Crystal  Space group  Theory  Resistivity scaling figure of merit ρλ for the best axis [×10⁻¹⁶ Ω m²]
orthorhombic LaRh2Pd3  Cmmm, No. 65  ML-r2SCAN  8.2
orthorhombic Ca2Zn2Al  Immm, No. 71  ML-r2SCAN  12.4
orthorhombic Nb3Ga5  Pnma, No. 62  ML-r2SCAN  24.7
Y5In15Si8Ir2  I-42m  ML-r2SCAN  27.1
triclinic Zn4In3Sn5Au  P-1, No. 2  ML-r2SCAN  11.6
monoclinic Sn5Ge4Pb5Se4  P2, No. 3  ML-r²SCAN+rVV10  225
tetragonal TcCrCo2  P4/mmm, No. 123  ML-r2SCAN  7.6
hexagonal ScPtAl  P6_3/mmc, No. 194  ML-r2SCAN  10.0
monoclinic Ba8InGa2  C2/m, No. 12  ML-r2SCAN  67.5
SrAg2BSe4  I222  ML-r2SCAN  30.0
orthorhombic Y2PtAs6  Amm2, No. 38  ML-r2SCAN  17.3
tetragonal Mg2InGa3  P-4m2, No. 115  ML-r2SCAN  9.7
monoclinic O2NbN2  C2/c, No. 15  ML-r2SCAN  29.1
tetragonal HfYRhPt  P-42m, No. 111  ML-r2SCAN  8.7
hexagonal Lu2CoGa3  P6_3/mmc, No. 194  ML-r2SCAN  34.5
HfZrZnInCu2  Cmmm  ML-r2SCAN  13.5
monoclinic Tb3Be2Ge4  C2/m, No. 12  ML-r2SCAN  20.2
Y3Zn2Si3  Cmcm  ML-r2SCAN  20.3
tetragonal PtGa4  P4/nbm, No. 125  ML-r2SCAN  11.3
Ca2RuIrAl4  Amm2  ML-r2SCAN  11.2
rhombohedral Ca12In3Ag9Sn2  R-3m, No. 166  ML-r2SCAN  27.4
Ga5Cu2Sn  Immm  ML-r2SCAN  9.1
Ba3Ti3Zn3Au2C  Cmcm  ML-r2SCAN  24.6
tetragonal MgPN2  P4/mmm, No. 123  ML-r2SCAN  11.6